# Machine-learning estimates (not simulated directly)

| crystal | symmetry | system | theory | remark | formation energy of the defect with the Fermi level at mid-gap, under growth conditions that favour it [eV] |
|---|---|---|---|---|---|
| Cd2SiO4 | Fddd | interstitial H | an ML model of the study of a defect (r²SCAN, against HSE06's band edges) | further charges may be stable | -0.04 |